Predictions of a model fitted to DFT (not simulated directly)

a-GeSiAsSe (atomic ratio Ge:Si:As:Se = 12:16:14:58) by ML-r2SCAN+rVV10 (remark: a learned potential made the glass) -> mass density 3.85 g/cm3
NiZr amorphous alloy (atomic ratio Ni:Zr = 57:43) by ML-r2SCAN meta-GGA (remark: a learned potential made the glass) -> mass density 7.77 g/cm3